crystal; space group; case; functional; remark; result
LuBi7Sb8O32(102) slab; C2, #5; from the bulk band edges; ML-r2SCAN meta-GGA; -; ionization energy 6.95 eV
LaInO3(001) covered by Nb(110); -; -; ML-r²SCAN+rVV10; this method failed a lab check; work of separation 3.12 J/m²